Estimated by a model fitted to DFT

monoclinic HfO2 (space group P21/c), interstitial O beside substitutional Al on the Hf sublattice | ML-HSE06 (remark: shallow levels aren't counted) | transition level above valence band (0/-1) 1.48 eV